Surrogate-model predictions

Pm-3m Pd3Sn(111) on P63mc BeO(0001)A was studied in ML-estimated r2SCAN+rVV10 (remark: this method failed a lab check: work of separation), where its W_sep equals 0.82 J/m2. Within ML-estimated r2SCAN+rVV10, cubic ruthenium monosilicide (100) on antifluorite magnesium silicide (110) is found to have a W_sep of 2.45 J/m2. Within ML-estimated r2SCAN+rVV10, orthorhombic palladium monogermanide (111) on cubic calcium oxide (100) (remark: this method failed a lab check: work of separation) is found to have a W_sep of 1.02 J/m2. Within ML-estimated r2SCAN+rVV10, hexagonal holmium(10-10) on orthorhombic niobium monoboride (111) is found to have a W_sep of 3.68 J/m2. P63/mcm Hf5Ge3(10-10) on P-3m1 Ag2F(10-10) was studied in ML-estimated r2SCAN+rVV10, where its W_sep equals 3.57 J/m2. L12 VIr3(110) on rhombohedral bismuth telluride (0001) was studied in ML-estimated r2SCAN+rVV10 (remark: this method failed a lab check: work of separation), where its W_sep equals 2.19 J/m2. Within ML-estimated r2SCAN+rVV10, Fm-3m TbTe(100) on F-43m ThNiSn(100) (remark: this method failed a lab check: work of separation) is found to have a W_sep of 1.25 J/m2. Within ML-estimated r2SCAN+rVV10, trigonal BaMg2Bi2(0001) on rocksaline MgMoN2(0001) is found to have a W_sep of 2.04 J/m2. trigonal SrZn2P2(0001) on zircon-type calcium chromate (101) was studied in ML-estimated r2SCAN+rVV10, where its W_sep equals 0.67 J/m2. tetragonal Ti3Ge(101) on hexagonal Hf3Al3C5(0001) was studied in ML-estimated r2SCAN+rVV10, where its W_sep equals 2.9 J/m2. P42/mnm TiO2(100) on R-3 ZnSnF6(11-20) was studied in ML-estimated r2SCAN+rVV10, where its W_sep equals 1.1 J/m2. Within ML-estimated r2SCAN+rVV10, P63/mmc Re(10-11) on P21212 Pd7Se4(010) is found to have a W_sep of 3.64 J/m2.